Q: What does ML-r²SCAN with HSE06 band edges give for the oxygen self-interstitial (Oᵢ) in Bi₂Sr₂O₂Te₃ (C2/m, No. 12) (remark: further charges may be stable)?
A: The transition level above valence band (0/-1) is 0.53 eV.

Q: What does ML-r²SCAN with HSE06 band edges give for N on O's site in Pb2SiO4 (P21/c) (remark: further charges may be stable)?
A: The transition level above valence band (0/-1) is 1.33 eV.